Machine-learning estimates, not calculations

SiC, substitutional Sr on the C sublattice diffusing with a C vacancy [+2], 3C / ML-estimated r2SCAN / migration barrier: 5.46 eV
polar orthorhombic HfO2, interstitial F next to interstitial N / surrogate HSE06 / binding energy for F_i(-1) + N_i(+2) → F_i–N_i(+1): 0.9 eV
α-Al2O3, Zn at a site normally held by Al as a nearest neighbour of Se at a site normally held by O / ML-estimated HSE06 / charge-neutral pair binding energy: 1.91 eV